Approximate values: calculated results with some random noise added.

For vacancy-mediated vanadium diffusion on the Au sublattice in fcc gold, approximate r2SCAN meta-GGA gives the vacancy formation energy as about 0.63 eV.
At the approximate r2SCAN meta-GGA level, the vacancy formation energy for Cu migration by the vacancy mechanism in Pt (Fm-3m, fcc, on Pt's site, paired with a vacancy of Pt) is about 0.46 eV.
The approximate r2SCAN meta-GGA data give the vacancy formation energy for diffusion of the Mg_Nb-Va_Nb complex in bcc niobium metal as about 2.68 eV.
The approximate r2SCAN meta-GGA number for the vacancy formation energy of Nb migration by the vacancy mechanism in Rh (Fm-3m, fcc, on Rh's site, paired with a vacancy of Rh) is 1.27 eV.
The vacancy formation energy for diffusion of the Ge_Au-Va_Au complex in fcc gold, according to approximate r2SCAN meta-GGA, is about 0.6 eV.
In approximate r2SCAN meta-GGA, the vacancy formation energy associated with diffusion of the Au_Ti-Va_Ti complex in hcp titanium is 2.01 eV.
